# Values estimated by a neural network for possibly hypothetical materials (not simulated directly)

crystal; symmetry; method; result
tetragonal Ti3Se(110) surface; #82; ML-r2SCAN+rVV10; electron work function 3.48 eV
rhombohedral CdIn4Sb4Se(11-23) surface; #160; ML-r²SCAN; specific surface energy 0.50 J m⁻²
cubic Li3Mn3O8(110) surface; #212; ML-r²SCAN; specific surface energy 0.94 J m⁻²
triclinic C17H10F4N2; #2; ML-HSE06; estimated electronic band gap 3.28 eV
cubic Ru2MnIn; #225; ML-r²SCAN; bulk modulus 196 GPa
rhombohedral Ba7Ag14Sb11Te3As9; #160; ML-r2SCAN+rVV10; bulk modulus 55 GPa
monoclinic AlGa3N4(010) [wurtzite (11-20)]/tetragonal XeIF7(112); -; ML-r2SCAN+rVV10 with HSE06 band edges; valence band step from the substrate to the film 2.11 eV
Sb-Ge-Te-Si-Se glass (27 at.% Ge, 27 at.% Te, 12 at.% Si and 7 at.% Se, balance Sb); -; an ML model of a learned potential; mass density 5.14 g/cm^3